Estimated by a model fitted to DFT

{"formula": "Ga(010) in contact with Ta2C(01−12)", "xc": "surrogate r2SCAN+rVV10", "remark": "this method has passed no lab check, and failed one on pairs that react", "work of separation [J/m²]": 3.48}
{"formula": "hexagonal Zn(0001)/C15 HfMo2(100)", "xc": "surrogate r2SCAN+rVV10", "work of separation [J/m²]": 3.37}
{"formula": "Fm-3m Cu(100) on Pnma Ni2Ge(101)", "xc": "surrogate r2SCAN+rVV10", "work of separation [J/m²]": 2.99}
{"formula": "tetragonal TiH2(112)/α-SrTa2O6(100)", "xc": "surrogate r2SCAN+rVV10", "remark": "this method failed a lab check: work of separation", "work of separation [J/m²]": 1.45}
{"formula": "hexagonal LaCu2(0001)/rhombohedral Ni3Se2(01-12)", "xc": "surrogate r2SCAN+rVV10", "work of separation [J/m²]": 2.17}
{"formula": "Fm-3m Na2Se(111) on R-3m KHoS2(0001)", "xc": "surrogate r2SCAN+rVV10", "work of separation [J/m²]": 0.54}
{"formula": "Fm-3m TaN(100) on Im-3m W(111)", "xc": "surrogate r2SCAN+rVV10", "work of separation [J/m²]": 4.22}
{"formula": "Fm-3m Pt(100) on I41/a SrMoO4(001)", "xc": "surrogate r2SCAN+rVV10", "remark": "this method failed a lab check: work of separation", "work of separation [J/m²]": 0.9}